Q: What does ML-r2SCAN give for zirconium iridium germanide (Zr$_2$IrGe) (#11)?
A: The ρ·λ is 13.9 ×10⁻¹⁶ Ω m².

Task: estimate the ML-r2SCAN result for Y2Cr14B7C (C2221).
Answer: average interband ε₂ between 800 and 2500 nm 44.4

Task: estimate the ML-r2SCAN result for Mn2Rh3Ag2 (C2/m).
Answer: largest sphere-integrated spin magnetic moment 3.85 μB

Task: estimate the ML-r2SCAN result for La3Sc3Al6Cu4Ir2 (P4bm).
Answer: transverse wave speed c$_T$ 2.44 km s⁻¹

Task: estimate the ML-r2SCAN result for the Ga-Ag-Sn compound Ga$_3$Ag$_2$Sn (#174).
Answer: CIE L* 92.3

Q: What does ML-r2SCAN give for antimony arsenide (#194)?
A: The smallest principal plasma frequency is 2.48 eV.

Q: What does ML-HSE06 give for SrTi(NO4)2 (C2/m)?
A: The reflectance R (hν < E$_g$) is 0.073.

Task: estimate the ML-r2SCAN+rVV10 result for barium silver plutonium selenide (BaAgPuSe$_3$) (#63).
Answer: effective hole mass along the crystallographic c axis 1.23 m0